Crystal; Symmetry; Theory; Remark; Top optical phonon [cm-1]
NaFe3(WO4)2(OH)6; P21/m; ML-PBEsol+U; without LO-TO splitting; 3735
K4(BiO3)2·3H2O; C2/c; ML-r²SCAN+rVV10; without LO-TO splitting; 3775
Al5P3S3; Pmm2, orthorhombic; ML-r2SCAN meta-GGA; without LO-TO splitting; 520
Na15TiGe14BO39; P2, monoclinic; ML-r²SCANh; without LO-TO splitting; 973